# Approximate values from a learned model for known or invented materials

We ran an ML model of a dielectric-dependent hybrid+SOC on the interface of β-Al1.5In0.25Ga0.25O3 with β-AlIn0.25Ga0.75O3, pseudomorphic on β-Al0.75In0.25GaO3(001) (remark: this method failed a lab check) and found that its hole barrier from the first layer into the second is -0.15 eV. When Au6GaSi in P-1 is calculated with ML-r²SCAN, the estimated band gap is 0.00 eV. When LaScGa2O6 in Cmc21 is calculated with ML-r²SCAN, without spin-orbit coupling, over all directions, the electron effective mass is 0.47 electron masses. When NiZn on SiGe(110) is calculated with ML-r²SCAN, the interface energy is 0.52 J/m².